Surrogate-model predictions

Formula, Space group, System, Functional, Remark, Result
monoclinic HfO2, P21/c, nearest-neighbor pair of a potassium atom at an interstitial site and a Si_Hf substitution, surrogate HSE06, shallow levels aren't counted, (0/-1) level measured from the valence band maximum 4.69 eV
monoclinic zirconia, -, complex formed by an O monovacancy and a vanadium interstitial defect, ML-HSE06, shallow levels aren't counted, (+/2+) double donor level above the valence band 3.42 eV
silicon, -, C on Si's site next to Cd on Si's site, ML-predicted HSE06, shallow levels aren't counted, ε(-1/-2) above the valence band maximum 0.89 eV
HfZrO4, Pc, "complex of Cu replacing a Hf atom and substitutional La on the Zr sublattice, an ordered alloy", ML-estimated HSE06, shallow levels aren't counted, "+2/+1 level, VBM-referenced 0.46 eV"
rutile SnO2, -, nearest-neighbor pair of In substituting for Sn and Ag substituting for Sn, ML-HSE06, shallow levels aren't counted, -1/-2 thermodynamic level (from VBM) 1.43 eV
α-quartz SiO2, P3221, aluminum at a silicon site next to arsenic on the oxygen site, estimated HSE06, shallow levels aren't counted, ε(-1/-2) above the valence band maximum 5.43 eV
wurtzite AlN, -, Mn on Al's site next to Sc on Al's site, ML-predicted HSE06, shallow levels aren't counted, (0/-1) level measured from the valence band maximum 2.34 eV
β-Ga2O3, -, complex of substitutional Be on the Ga sublattice and a La_Ga substitution, surrogate HSE06, shallow levels aren't counted, thermodynamic +1/0 level above the valence band 1.01 eV
β-Si3N4, -, Br_N-V_Si pair, surrogate HSE06, shallow levels aren't counted, transition level for +2/+1 relative to the VBM 0.09 eV
hexagonal La2O3, P-3m1, single Al atom replacing La as a nearest neighbour of an interstitial Cr atom, estimated HSE06, shallow levels aren't counted, "+3/+2 level, VBM-referenced 2.02 eV"
4H-SiC, -, one Ge atom in place of a host Si atom adjacent to substitutional Bi on the C site, ML-HSE06, shallow levels aren't counted, transition level above valence band (+1/-1) 2.59 eV
hexagonal BN, -, first-neighbour pair formed by one Al atom in place of a host B atom and Ti on the B sublattice, ML-HSE06, shallow levels aren't counted, ε(-1/-2) above the valence band maximum 5.34 eV
bixbyite In2O3, Ia-3, Y occupying one In site and Si occupying one O site side by side, ML-estimated HSE06, shallow levels aren't counted, (+2/0) level measured from the valence band maximum 2.29 eV
2H-MoS2, -, complex of a single Be atom replacing Mo and the Ta-on-Mo substitution at nearest-neighbour separation, ML-HSE06, shallow levels aren't counted, ε(-2/-3) above the valence band maximum 1.14 eV
rutile GeO2, -, Ge vacancy beside a Li_Ge substitution, estimated HSE06, shallow levels aren't counted, E(-2/-3) − E_VBM 1.99 eV
α-Al2O3, R-3c, 1NN complex of a single As atom replacing Al with Mo occupying one Al site, ML-estimated HSE06, shallow levels aren't counted, "+5/+4 level, VBM-referenced 0.84 eV"
cubic Y2O3, Ia-3, "nearest-neighbor pair of an extra, interstitial C atom and a P_O substitution", estimated HSE06, shallow levels aren't counted, energy of the +7/+3 transition above the valence band top 1.18 eV
zinc-blende ZnTe, -, Mn at an interstitial site and a single N atom replacing Te side by side, ML-HSE06, shallow levels aren't counted, thermodynamic charge transition level (0/-1) from the valence band 2.07 eV
rutile (TiO2), -, C on the O sublattice as a nearest neighbour of a single N atom replacing O, estimated HSE06, shallow levels aren't counted, ε(-1/-3) above the valence band maximum 2.98 eV
Si2N2O, Cmc21, Se on N's site next to interstitial K, surrogate HSE06, shallow levels aren't counted, +2/0 charge-state transition energy above the VBM 3.83 eV
wurtzite GaN, -, Mg_Ga-Cu_i pair, surrogate HSE06, shallow levels aren't counted, E(+1/0) − E_VBM 1.2 eV